Here we consider NiC2(OP)2, which has an ML-estimated band gap energy of 1.8 electronvolts.

Here we consider Tl4PbS2.82O0.18, which has an ML-estimated band gap energy of 2.3 electronvolts.

Here we consider Sr(InSe2)3, which has an ML-estimated band gap energy of 1.9 electronvolts.

Here we consider MnCo3Mg3O8, which has an ML-estimated band gap energy of 2.4 electronvolts.

Here we consider Ag2Be4Al4O11, which has an ML-estimated band gap energy of 6.8 electronvolts.

Here we consider MnBa2O4, which has an ML-estimated band gap energy of 1.5 electronvolts.

Here we consider La0.97Er0.03P3O9 (space group C2221, orthorhombic), which has an ML-estimated band gap energy of 8.0 electronvolts.

Here we consider Cs2TiAg2Se4, which has an ML-estimated band gap energy of 1.6 electronvolts.